Machine-learned estimates follow: all values approximate what the named method would give, and none is a calculation or measurement. Some random noise has been added.

For the relaxed separation energy per unit area of In(101) bonded to ZrO2(101) (tetragonal zirconia structure) with 7.9e14 atoms/cm² of H in between (remark: this method failed a lab check: a work of adhesion's change between two substrates), ML-r2SCAN+rVV10 yields 0.6 J/m^2.
For Tl on SiGe(110) with a single Se atom replacing Si at the interface (remark: an idealized interface), we find the ML-r2SCAN bulk-to-interface segregation energy to be about -2.7 eV.
Next is interstitial Ni bound to a vacant site bordered by one As in substitutional positions in germanium (Ge) (remark: all defects neutral), where ML-HSE06 puts the interstitial trapping energy at about 3.31 eV.
For a system consisting of the Ag(001)/In2O3(0001) (corundum structure) interface with 5.1e14 H atoms per square centimetre (remark: this method failed a lab check: a work of adhesion's change between two substrates), the ML-r2SCAN+rVV10 work of separation after relaxation is 0.34 J/m^2.
For Sb(0001) on Si-terminated CoSi(111) (FeSi type) with Cl at 0.89 monolayer coverage where the two meet (remark: this method has passed no lab check, and failed one on pairs that react), ML-r2SCAN+rVV10 gives the film-substrate work of separation (including relaxation, with the impurity remaining on the surface where it is more stable) as about 0.35 J/m^2.
Applied to substitutional Sn on the Si site at the boundary between Si(001) and a film of NiZn (remark: an idealized interface), ML-r2SCAN gives the minimum segregation energy (interface minus semiconductor interior, at the most favourable site) as -0.1 eV.
[ML-r2SCAN] The segregation energy (dopant energy at the best interface site minus that inside the semiconductor) for the Mo_i defect placed at the NiGe-on-Si(110) interface (remark: an idealized interface) is -2.2 eV.
Our ML-HSE06 estimate of the binding energy (positive if they attract) (between neutral defects) for Ca on Ge's site next to Pt on Ge's site in diamond-cubic Ge (Fd-3m) is 1.40 eV.
The work of separation obtained with ML-r2SCAN+rVV10 for the Al(111)/AlN(10-10) (wurtzite type) junction incorporating 3.2 atoms/nm² of B (remark: this method failed its lab check) is about 2.22 J/m^2.
The ML-r2SCAN functional places the segregation energy (best interface site versus semiconductor bulk, negative values favour pile-up) for an interstitial Cl atom at the Ge(001) face beneath a layer of a-Al0.8Y0.2O1.5 (remark: an idealized interface; a learned potential made the glass) at -3.64 eV.
As for the Sc_B-Li_i complex in zinc-blende boron monoarsenide, the E_bind for neutral defects (> 0 is attractive) with ML-HSE06 comes out at about 1.09 eV.
For an extra Fe atom between lattice sites at the Si(111) face beneath a layer of Au (remark: an idealized interface), the ML-r2SCAN segregation energy (minimum dopant energy over interface sites minus its energy within the semiconductor) is -1.4 eV.
